| formula | symmetry | theory | product of bulk resistivity and mean free path (ρ_0λ) along the optimal axis [×10⁻¹⁶ Ω m²] |
|---|---|---|---|
| tetragonal Ag₂Pt₃YGa₄ | P4̄m2 | ML-r²SCAN | 10.9 |
| triclinic SrWO₂N | P1 | ML-r²SCAN | 17.5 |
| Li2PtCu | Pmn21 | ML-r²SCAN | 10.6 |
| orthorhombic Ir₆W₅Sb | Immm | ML-r²SCAN | 11.4 |
| orthorhombic Mg₃Mn₂₀V₄Mo₂₁ | Immm | ML-r²SCAN | 16.0 |
| CaAg2TlS4 | I-42m | ML-r²SCAN | 27.6 |
| trigonal NpAm₂O₆ | P3̄m1 | ML-r²SCAN+U | 24.2 |
| Ti2Mo3Cr4 | P-3m1 | ML-r²SCAN | 13.2 |